# Output of a DFT surrogate for materials that may not exist

Task: estimate the ML-r2SCAN+rVV10 result for amorphous zinc tin gallium oxide (Sn/(Zn+Sn+Ga) = 0.31, Ga/(Zn+Sn+Ga) = 0.11) (remark: a learned potential made the glass).
Answer: dens. 6.00 g/cm^3

Task: estimate the ML-r2SCAN with HSE06 band edges result for LaPd3 on CdSe(0001) (remark: this method failed a lab check).
Answer: n-SBH -0.45 eV

Q: What does ML-r2SCAN with HSE06 band edges give for Mn3GaC on Si(001) (remark: this method failed a lab check)?
A: The n-SBH is 0.45 eV.

Task: estimate the ML-RPBE result for a LaCu5Ge3(101) slab in No. 1.
Answer: ΔE_ads(CO) at the RPBE level -0.72 eV